Machine-learning estimates, not calculations

1. beta-gallium oxide (space group C2/m, #12), O_{Ga}-Be_{Ga} complex: surrogate HSE06 hybrid DFT binding energy (positive if they attract) (Fermi level at the conduction band's bottom) -0.1 eV
2. wurtzite GaN (space group P63mc), W on Ga's site next to interstitial Cu: estimated HSE06 hybrid DFT binding energy (positive if they attract) (W_Ga(0) + Cu_i(+1) → W_Ga–Cu_i(+1)) 0.84 eV
3. hexagonal lanthanum oxide (space group P-3m1, #164), Li_{i}-C_{O} complex: surrogate HSE06 hybrid DFT binding energy (positive if they attract) (C_O(0) + Li_i(+1) → C_O–Li_i(+1)) 0.33 eV
4. θ-Al2O3 (space group C2/m), Ag on Al's site next to interstitial Cl: surrogate HSE06 hybrid DFT binding energy (positive if they attract) (Ag_Al(-2) + Cl_i(0) → Ag_Al–Cl_i(-2)) 0.71 eV